Estimated by a model fitted to DFT

3C-SiC (space group F-43m), S on C's site next to interstitial Co; estimated HSE06; neutral complex dissociation energy -0.57 eV
zinc-blende SiGe (space group F-43m), complex of Be replacing a Si atom and a Se_Ge substitution, an ordered alloy; ML-estimated HSE06; binding energy at E_F = mid-gap 1.82 eV
polar orthorhombic HfO2, Cu_Hf-Na_Hf complex; ML-estimated HSE06; energy gain upon Cu_Hf(-1) + Na_Hf(-2) → Cu_Hf–Na_Hf(-3) 1.02 eV
diamond, Sn_C substitutional defect adjacent to Ni at a site normally held by C; ML-HSE06; binding energy (positive if they attract) (Ni_C(+1) + Sn_C(0) → Ni_C–Sn_C(+1)) 1.68 eV